{"compound": "F-43m ZnTe(110)/P4/nmm NdSF(001)", "method": "ML-r2SCAN+rVV10", "remark": "this method failed a lab check", "ideal work of separation [J/m^2]": 0.30}